These notes report only estimates from a machine-learned model of what the named methods would give, not calculations or measurements. Some random noise has been added.

We consider the copper–zirconium complex (Cu(i)–Zr(i)) in Si-I, for which the ML-HSE pair binding energy (energy released on pairing) for neutral defects is 1.0 eV.
The ML-HSE incremental interstitial binding energy for an extra chlorine atom between lattice sites added to the vacancy-centred Al4V cluster in silicon (Si) (remark: all defects neutral) is about 5.2 eV.
For the interstitial-to-cluster binding energy for interstitial sulfur attached to a vacant site bordered by one Mg in substitutional positions in α-germanium (remark: all defects neutral), the ML-HSE value is 3.3 eV.
In the case of the defect in diamond cubic Si (Fd-3m) made by adding interstitial chlorine to a vacancy decorated with three Zn on adjacent substitutional sites, the trapping energy (energy released when the neutral cluster binds one more neutral interstitial) from ML-HSE is 4.9 eV.
Evaluating the complex binding energy for neutral pair from neutral constituents (positive = bound) for the bromine-hydrogen pair (Br_Si–H_i) in silicon-I with ML-HSE gives 1.9 eV.
Density functional theory with ML-HSE puts the binding energy (positive if they attract) (between neutral defects) for F_{i}–W_{Ge} in α-Ge at 1.79 eV.
For a hafnium–nickel defect pair (Hf(i)–Ni(i)) in zinc-blende Si0.5Ge0.5 (F-43m, No. 216, atomically ordered alloy), ML-HSE gives the binding energy (positive if they attract) (between neutral defects) as about 1.3 eV.
System: the Au<sub>Si</sub>-Zn<sub>i</sub> complex in silicon; functional: ML-HSE; binding energy of the complex for neutral defects (positive if bound): about 1.9 eV.
Note that the ML-HSE cluster binding energy (isolated neutral vacancy and dopants minus the neutral cluster) for a monovacancy with two Ga and two In substituted in its first shell in Ge is 3.6 eV.
Our ML-HSE estimate of the complex binding energy (neutral defects, energy released on pairing) for Pdᵢ-Cl_Ge in diamond-cubic Ge (Fd3̄m, No. 227) is 1.6 eV.
According to ML-HSE, the binding energy of the added interstitial for a complex of one vacancy and four Sb on adjoining lattice sites in Si after capturing one aluminum atom in an interstitial position (remark: all defects neutral) equals 2.8 eV.
